{"formula": "HfNb2Mo", "sg": "P4/mmm", "xc": "ML-r²SCAN", "shear modulus [GPa]": 44}